| Crystal | Symmetry | Case | Functional | Remark | Result |
|---|---|---|---|---|---|
| hexagonal indium monoantimonide | No. 186 | Sn substitutional on In | an ML model of the study of a defect (r2SCAN+rVV10, against HSE06's band edges) | further charges may be stable | defect formation energy (DFE) with EF at the center of the band gap, under defect-favoring growth conditions 0.15 eV |
| monoclinic ZrPd2Pt8 | No. 12 | - | ML-r²SCAN | - | formation enthalpy -0.42 eV atom⁻¹ |
| tetragonal Cd2Ga2O5 | No. 101 | - | ML-r²SCAN | - | εs 12.4 |
| monoclinic PtTiO4 | No. 15 | (30-1) slab | ML-r2SCAN+U+rVV10 | - | VBM depth below vacuum 6.79 eV |
| rhombohedral Ni2FeRhO6 | No. 146 | (0001) slab | ML-r²SCAN | - | work function 5.01 eV |
| Ba3WN3 | P63/m | (10-11) surface | ML-r2SCAN+rVV10 | - | surface energy 0.70 J/m2 |
| trigonal LaSc3Cu8 | No. 156 | - | ML-r²SCAN | - | formation enthalpy -0.18 eV atom⁻¹ |
| La2Mn2Ga2BiO11 | P-1 | at 300 K | ML-r2SCAN+U | - | kL (no isotope scattering) 3.03 W/(m·K) |
| interface between Al(001) and V-terminated V2AlC(0001) | - | - | ML-r2SCAN+rVV10 | this method failed a lab check | interface separation energy 4.24 J/m2 |
| InAlP (In content 68.75%)/InAlAs (In content 43.75%) on a (001) InAs substrate | - | - | ML-HSE06 + spin-orbit coupling | this method failed a lab check | electron barrier from the first layer into the second layer -0.09 eV |
| Rb3H2Au9Se6S | P-3m1 | - | ML-r2SCAN+rVV10 | without LO-TO splitting | highest phonon wavenumber at q = 0 (without LO–TO splitting) 1192 cm^-1 |
| R-3m Bi2Te2Se(0001) on Pm-3m SrTiO3(110) | - | - | ML-r2SCAN+rVV10 | this method failed a lab check | work of separation per unit area 0.31 J/m2 |